Surrogate-model predictions

P-3m1 Ba3MgNb2O9(11-20) on Pnma SrGd2O4(001)
functional: ML-estimated r2SCAN+rVV10
ideal work of separation (W_sep): 2.09 J/m²

ZrC(100) [Fm-3m] grown on AcOCl(001) [P4/nmm]
functional: ML-estimated r2SCAN+rVV10
remark: this method failed a lab check: work of separation
ideal work of separation (W_sep): 0.39 J/m²

Fm-3m NbC(100) on Pmc21 AlInN2(110) [wurtzite (10-10)]
functional: ML-estimated r2SCAN+rVV10
remark: this method failed a lab check: work of separation
ideal work of separation (W_sep): 1.59 J/m²

LuMg(100) [Pm-3m] grown on Ba2Nb5O9(001) [P4/mmm]
functional: ML-estimated r2SCAN+rVV10
ideal work of separation (W_sep): 2.44 J/m²